ML-r2SCAN with HSE06's shift predicts that a-Zr0.42Ge0.3La0.28O1.86 (remark: a learned potential made the glass; this method failed a lab check) has a predicted Tauc gap of 5.29 eV.
ML-r2SCAN with HSE06's shift predicts that a-Zr0.75Al0.15Ti0.1O1.93 (remark: a learned potential made the glass; this method failed a lab check) has a predicted Tauc gap of 4.55 eV.